Approximate values from a learned model for materials that may not exist:

Calculations on orthorhombic Fr<sub>2</sub>Te<sub>3</sub> (Cmc2<sub>1</sub>, No. 36) with ML-r2SCAN+rVV10 yield a m<sub>h</sub> of 2.09 mₑ.
With ML-r2SCAN+U, we obtain for Ca2Ti3O8 (C2/m) an incompressibility of 140 GPa.
Calculations on monoclinic Ag<sub>8</sub>Rh<sub>7</sub>SbS<sub>16</sub> (C2, No. 5) with ML-HSE06 hybrid DFT yield an estimated VBM–CBM gap of 0.90 eV.
With ML-r2SCAN meta-GGA, we obtain for cubic Bi<sub>6</sub>Rh<sub>6</sub>P<sub>17</sub> (I-43m, No. 217) a shear modulus of 70 GPa.